# Properties predicted by machine learning for real and hypothetical materials (not calculations)

Q: What does ML-r2SCAN meta-GGA give for NaMnP (P4/nmm, No. 129)?
A: The phonon contribution to the Helmholtz free energy (T = 200 K) is 18.2 meV per atom.

Q: What does ML-r2SCAN+U give for BiAlAsO6 (P-3, No. 147)?
A: The phonon contribution to the Helmholtz free energy (T = 200 K) is 68.1 meV per atom.

Task: estimate the ML-r2SCAN meta-GGA result for DyAsSe (Pnma, No. 62).
Answer: phonon contribution to the Helmholtz free energy (T = 200 K) -1.9 meV per atom

Q: What does ML-r2SCAN meta-GGA give for NaLaS2 (R-3m, No. 166)?
A: The phonon contribution to the Helmholtz free energy (T = 200 K) is 6.6 meV per atom.